Estimated by a model fitted to DFT

The first-neighbour pair formed by one Hf atom in place of a host In atom and substitutional I on the O site in bixbyite In2O3 was studied in ML-predicted HSE06, where its binding energy at E_F = the host's own trapped hole's level equals -1.01 eV. Within ML-predicted HSE06, the Ti-on-Hf substitution paired with the Be interstitial at nearest-neighbour distance in monoclinic HfO2 in P21/c is found to have a defect-pair binding energy for Ti_Hf(-1) + Be_i(+2) → Ti_Hf–Be_i(+1) of 1.13 eV. A complex of indium on the zirconium site and zinc substituting for zirconium in HfZrO4 in Pc (an ordered alloy) was studied in ML-HSE06, where its neutral-state association energy equals 0.78 eV. A nearest-neighbor pair of Ti replacing a Sn atom and a Br atom occupying an O site in rutile SnO2 was studied in surrogate HSE06, where its defect-pair binding energy for Br_O(+3) + Ti_Sn(+1) → Br_O–Ti_Sn(+4) equals 0.4 eV. A single Cu interstitial as a nearest neighbour of an interstitial Cu atom in α-Al2O3 was studied in ML-estimated HSE06, where its binding energy of the 0 complex equals 1.75 eV. The Mn_Ge-P_Ge complex in diamond-cubic Ge was studied in ML-estimated HSE06, where its charge-neutral pair binding energy equals 0.94 eV. Within ML-HSE06, Ge on Si's site next to Hf on C's site in 3C-SiC is found to have a binding energy (positive if they attract) (between neutral defects) of 0.07 eV. Within ML-predicted HSE06, a complex of Ge replacing a W atom and an extra, interstitial Cu atom in 2H-WSe2 in P63/mmc is found to have a binding energy for all-neutral constituents of 1.45 eV. The 1NN complex of substitutional Cd on the Al site with the H interstitial in zinc-blende AlAs in F-43m was studied in ML-predicted HSE06, where its energy released by the reaction Cd_Al(-1) + H_i(+1) → Cd_Al–H_i(0) equals 0.75 eV. The Ni_Ga substitutional defect in the first coordination shell of a single Sn atom replacing Ga in wurtzite GaN in P63mc was studied in estimated HSE06, where its defect-pair binding energy for Ni_Ga(0) + Sn_Ga(+1) → Ni_Ga–Sn_Ga(+1) equals 0 eV. Within ML-estimated HSE06, a defect pair of silicon substituting for oxygen and the vanadium interstitial in wurtzite ZnO is found to have a binding energy of the complex ((Si_{O}-vanadium_{i})^•• formed from Si_{O}^× + vanadium_{i}^••, positive if bound) of 0.87 eV. Cl on N's site next to a vacancy of N in cubic BN was studied in ML-estimated HSE06, where its binding energy with pair and constituents neutral equals 3.29 eV. Li on Mo's site next to Sn on Mo's site in molybdenite (MoS2) in P63/mmc was studied in surrogate HSE06, where its reaction energy gain for Li_Mo(-2) + Sn_Mo(-1) → Li_Mo–Sn_Mo(-3) equals 0.11 eV. Within ML-HSE06, a nearest-neighbor pair of Y in place of one Ga atom and substitutional Hf on the Ga sublattice in zinc-blende GaAs in F-43m is found to have a pair binding energy (Hf_Ga(+1) + Y_Ga(0) → Hf_Ga–Y_Ga(+1)) of 0.02 eV. A nearest-neighbor pair of an O atom occupying a N site and a Mo atom occupying a Si site in Si2N2O in Cmc21 was studied in surrogate HSE06, where its binding energy (attraction positive) for Mo_Si(-1) + O_N(-1) → Mo_Si–O_N(-2) equals 1.06 eV. Within ML-HSE06, the Cu interstitial immediately neighbouring a vacant O site in alpha-quartz SiO2 in P3221 is found to have a pair binding energy at total charge +1 of 0.85 eV.